Surrogate-model predictions

With ML-estimated HSE06, we obtain for the nearest-neighbour configuration of Nb at a site normally held by In and a single H interstitial in cubic InP (F-43m) (remark: shallow levels aren't counted) a ε(+3/+1) above the valence band maximum of 0.29 eV.

Calculations on Fe occupying one Hf site directly beside the C-on-O substitution in o-HfO2 (Pca21) with ML-HSE06 (remark: shallow levels aren't counted) yield a thermodynamic -3/-4 level above the valence band of 4.05 eV.

Calculations on the C_B-Ca_B complex in h-BN (P63/mmc) with ML-HSE06 yield a binding energy (positive if they attract) (between neutral defects) of 3.66 eV.

Calculations on the Zn_Al substitutional defect adjacent to Ca at a site normally held by Al in α-Al2O3 (R-3c) with surrogate HSE06 yield a charge-conserving binding energy for Ca_Al(0) + Zn_Al(0) → Ca_Al–Zn_Al(0) of 0.58 eV.

Calculations on Y on Ge's site next to interstitial K in rutile GeO2 with ML-HSE06 yield a fixed-charge binding energy (q = +1) of 0.33 eV.

With ML-HSE06, we obtain for a complex of a Ta atom occupying a Ga site and an extra, interstitial Cu atom in β-Ga2O3 (C2/m) (remark: shallow levels aren't counted) a +2/+1 charge-state transition energy above the VBM of 3.18 eV.

With surrogate HSE06, we obtain for the Na-on-La substitution with O at an interstitial site as its nearest neighbour in hexagonal La2O3 a binding energy (Fermi level at mid-gap) of -0.1 eV.

With surrogate HSE06, we obtain for F on the O site paired with a K_i interstitial in α-quartz SiO2 (remark: shallow levels aren't counted) a location of ε(+2/0) above the valence band edge of 3.86 eV.

Calculations on O substituting Ti and migrating via a Ti vacancy in TiN (Fm-3m) (rock-salt) with estimated r2SCAN yield a rate-limiting migration barrier of 4.12 eV.

With surrogate HSE06, we obtain for C on O's site next to Mo on Hf's site in zircon-type HfSiO4 a binding energy (positive if they attract) (C_O(-2) + Mo_Hf(0) → C_O–Mo_Hf(-2)) of 1.04 eV.

Calculations on I on the O site paired with a O vacancy in charge state +1 in SrTiO3 (I4/mcm) (tetragonal) with ML-predicted r2SCAN yield an energy barrier for diffusion (excluding formation) of 2.25 eV.

With ML-HSE06, we obtain for C occupying one N site with the I-on-N substitution as its nearest neighbour in wurtzite AlN (remark: shallow levels aren't counted) a transition level above valence band (+2/+1) of 0.88 eV.